Machine-learning estimates, not calculations

When Hf2S(0001) [P6_3/mmc] on top of Ta2Se(001) [P4/nmm] is calculated with surrogate r2SCAN+rVV10, the ideal work of separation is 2 J m-2.